Estimated by a model fitted to DFT

- wurtzite GaN, vacancy left by a missing N atom next to a single Y atom replacing Ga: estimated HSE06 (remark: shallow levels aren't counted) E_C − ε(+1/0) 0.5 eV
- rutile SnO2, single Se atom replacing O directly beside the N-on-O substitution: surrogate HSE06 (remark: shallow levels aren't counted) location of ε(+3/+2) above the valence band edge 0.97 eV
- SiC [P63mc], vacancy-mediated tantalum diffusion, 4H, on C's site, paired with a vacancy of C, charge -2: estimated r2SCAN diffusion barrier 4.03 eV
- fluorite CaF2, +3 state of Au in interstitial configuration: surrogate r2SCAN migration enthalpy 2.13 eV
- GaAs, Co(i), q = +2, zinc-blende: estimated r2SCAN hopping barrier for long-range diffusion 0.51 eV
- tetragonal SrTiO3, interstitial carbon beside bromine substituting for oxygen: ML-estimated HSE06 stabilization energy of the pair in Br_O(+1) + C_i(+1) → Br_O–C_i(+2) -0.09 eV
- SiGe, ordered as zinc blende (the real alloy is random), Ga in place of one Ge atom next to Pt at a Ge site: surrogate HSE06 binding energy (positive if they attract) (between neutral defects) 0.49 eV
- ZnTe [F-43m], F migration by the vacancy mechanism, zinc-blende, on Te's site, paired with a vacancy of Te, charge -1: ML-HSE06 rate-limiting migration barrier 2.05 eV
- hexagonal La2O3, complex of Al at a La site and B on the La site: ML-predicted HSE06 (remark: shallow levels aren't counted) transition level above valence band (+1/0) 0.86 eV
- crystalline InGaZnO4, with Ga and Zn ordered in rows, Te_O substitution next to a H_i interstitial: ML-HSE06 neutral-state association energy 0.24 eV
- alpha-quartz GeO2, Ba_Ge-V_O pair: ML-predicted HSE06 (remark: shallow levels aren't counted) 0/-1 thermodynamic level below the CBM 1.14 eV
- β-Si3N4, Ga_Si substitution next to interstitial H: estimated HSE06 (remark: shallow levels aren't counted) 0/-2 level below the conduction band minimum 1.74 eV